## CrNb12O12 (Im-3m), (321) surface
ML-r²SCAN results
surface energy: 1.85 J m-2

## a-Si₃₄Ca₁.₈O₅₃.₃N₁₀.₉
ML-r²SCAN results
remark: a learned potential made the glass
static relative permittivity εr: 5.01

## Ta2GdNbO6 (R3)
ML-r²SCAN+U results
remark: without LO-TO splitting
highest-frequency Γ mode without LO–TO splitting: 701 cm^-1

## W₃Rh₆MoTi₁₀ (P4/mmm)
ML-r²SCAN results
bulk modulus B0: 207 GPa

## Zn₄Fe₃TePdO₁₃ (C2)
ML-r²SCAN results
bulk modulus B0: 163 GPa

## I41/amd Sn(101) on Cmc21 Bi2SiO5(100)
ML-r²SCAN+rVV10 results
remark: this method failed a lab check
separation work: 0.97 J m-2

## ScAgSe₄ (P2/m)
ML-r²SCAN+rVV10 results
ħω_p: 0.84 eV

## Ir (110)/SnO monolayer contact
ML-r²SCAN+rVV10 results
Wad (unrelaxed): 2.95 J m-2

## TiB₂ (0001) [P6/mmm]/AlF₃ (0001) [R3̄c]
ML-r²SCAN+rVV10 with HSE06 band edges results
remark: this method failed a lab check
n-type Schottky barrier height: 3.23 eV

## LaSn₃ (100) [Pm3̄m]/NaTmS₂ (101̄4) [R3̄m], lattice match 2
ML-r²SCAN+rVV10 with HSE06 band edges results
remark: this method failed a lab check; 4f levels left out
n-type Schottky barrier height: 0.57 eV

## RuCa₂Na₃O₆ (C2/m), V_Na
ML-r²SCAN with HSE06 band edges results
remark: further charges may be stable
(1+/0) charge transition level above the VBM: 0.50 eV

## Rh, isolated Zn impurity
ML-r²SCAN results
heat of solution with respect to the pure elemental solute: -0.59 eV

## Ni₂Si (001) [Pnma] with a Hf₃AlN (001) [Cmcm] overlayer
ML-r²SCAN+rVV10 results
remark: this method failed a lab check
separation work: 4.02 J m-2

## GeTe (110) [Fm3̄m]/AlN (112̄0) [P6₃mc] heterointerface
ML-r²SCAN+rVV10 with HSE06 band edges results
ΔEv (film relative to the substrate): 2.92 eV

## Rh₂Ge₃Se₃ (R3̄), Cl_Se
ML-HSE06 results
remark: further charges may be stable
(1+/0) charge transition level above the VBM: 0.89 eV

## TaN (0 1 0) (Cmcm)
ML-r²SCAN+rVV10 results
surface energy: 2.51 J m-2